Estimates, from a fitted model

For each compound: ML-estimated elastic modulus [GPa]; ML-estimated Debye temperature [K]; ML-estimated modulus of compression [GPa]; ML-estimated heat of formation [eV/atom]; ML-estimated melting temperature [K]
Sc$_4$N, 126 450 86 -0.9 1853
Ti0.26Cr0.74C, 390 830 270 -0.32 2452
Fm-3c RbNi13, 174 390 146 0.03 1554
Ta$_3$Si, 275 280 210 -0.35 2625
Ti$_{0.29}$V$_{0.71}$C, 477 940 271 -0.66 2924
Zn$_6$O, 99 300 82 -0.41 841
Ti$_{0.8}$W$_{0.2}$C, 502 800 271 -0.8 3234
LaFe$_{10}$Mo$_2$, 178 350 142 0.01 1512